Surrogate-model predictions

Calculations on the C_O-N_O pair in beta-Ga2O3 with estimated HSE06 yield a binding energy for all-neutral constituents of 1.56 eV.
With ML-estimated HSE06, we obtain for a nearest-neighbor pair of a Na_i interstitial and In on the Zr site in monoclinic ZrO2 (P21/c) a stabilization energy of the pair in In_Zr(0) + Na_i(+1) → In_Zr–Na_i(+1) of 0.27 eV.
With estimated HSE06, we obtain for a lithium interstitial beside a zirconium atom occupying a hafnium site in ferroelectric orthorhombic HfO2 a binding energy (attraction positive) for Zr_Hf(-1) + Li_i(-1) → Zr_Hf–Li_i(-2) of 0.27 eV.
Calculations on Na on Zn's site next to Sr on Zn's site in wurtzite ZnO with estimated HSE06 yield a binding energy for Na_Zn(-1) + Sr_Zn(0) → Na_Zn–Sr_Zn(-1) of -0.04 eV.
Calculations on an extra Si atom between lattice sites and Al substituting for Si side by side in α-quartz SiO2 with ML-predicted HSE06 yield an energy lowering upon pairing, Al_Si(+1) + Si_i(+2) → Al_Si–Si_i(+3) of 1.86 eV.
Calculations on the C_i-Ni_i complex in h-BN (P63/mmc) with estimated HSE06 yield a binding energy of the pair in charge state -1 of 2.45 eV.
Calculations on a complex of a Sc_Hf substitution and Te replacing an O atom in Hf0.5Zr0.5O2 in hafnia's polar orthorhombic form, with Hf and Zr in alternate (001) planes with ML-HSE06 yield a E_B (neutral) of 1.7 eV.
With estimated HSE06, we obtain for the Co_i-Cu_i pair in diamond cubic Si a binding energy (positive if they attract) (Fermi level at the valence band's top) of -0.18 eV.
Calculations on the S_As substitutional defect paired with an extra Mn atom between lattice sites at nearest-neighbour distance in zinc-blende AlAs with ML-predicted HSE06 yield a pair binding energy at total charge +1 of 0.18 eV.
With surrogate HSE06, we obtain for the H_i-Li_i pair in wurtzite AlN a pair binding energy (H_i(-1) + Li_i(+1) → H_i–Li_i(0)) of 0.98 eV.
Calculations on the Si_Ge-C_i pair in rutile GeO2 with ML-predicted HSE06 yield an association energy for Si_Ge(0) + C_i(+2) → Si_Ge–C_i(+2) of 0.54 eV.
Calculations on a Cd_Si substitution beside carbon on the silicon site in zinc-blende SiC with ML-estimated HSE06 yield a defect-pair binding energy for C_Si(0) + Cd_Si(+1) → C_Si–Cd_Si(+1) of 0.63 eV.
With estimated HSE06, we obtain for Ge at an Al site paired with Mn on the Al site in α-Al2O3 a stabilization energy of the pair in Ge_Al(+1) + Mn_Al(-1) → Ge_Al–Mn_Al(0) of 0.66 eV.
Calculations on a V_Ti vacancy next to a Be interstitial in anatase (TiO2) with ML-estimated HSE06 yield a binding energy of the pair in charge state -2 of 1.91 eV.
Calculations on the C-on-P substitution with a single Te atom replacing P as its nearest neighbour in zinc-blende InP with ML-predicted HSE06 yield a binding energy for all-neutral constituents of 1.73 eV.
Calculations on W substituting for Ga immediately neighbouring the Fe interstitial in α-GaN with surrogate HSE06 yield a binding energy of the neutral pair of 0.83 eV.
With estimated HSE06, we obtain for a K_i interstitial beside a S atom occupying a Ge site in alpha-Ge a binding energy, neutral complex from neutral partners of 0.7 eV.
Calculations on Hf on the B sublattice next to substitutional B on the As site in cubic BAs (F-43m) with estimated HSE06 yield a binding energy, neutral complex from neutral partners of 2.93 eV.
Calculations on substitutional O on the C site directly beside one Se atom in place of a host C atom in cubic diamond (C) with estimated HSE06 yield a binding energy when E_F lies at the valence band's top of 0.43 eV.
With ML-HSE06, we obtain for the Sn_In-Y_In complex in crystalline InGaZnO4, with Ga and Zn ordered in rows a binding energy (positive if they attract) (Sn_In(+1) + Y_In(0) → Sn_In–Y_In(+1)) of 0.04 eV.
With ML-HSE06, we obtain for the P_S-N_i pair in molybdenite (MoS2) (P63/mmc) a defect-pair binding energy for P_S(-1) + N_i(+1) → P_S–N_i(0) of 1.36 eV.
With ML-estimated HSE06, we obtain for a nearest-neighbor pair of S replacing an O atom and a S_O substitution in bixbyite In2O3 a binding energy for S_O(0) + S_O(+2) → S_O–S_O(+2) of 1.04 eV.